Machine-learning estimates, not calculations

surrogate HSE06 run on baddeleyite-type HfO2, substitutional Li on the Hf sublattice paired with S on the O site (remark: shallow levels aren't counted) finished: CBM-referenced depth of ε(+5/+3) = 4.46 eV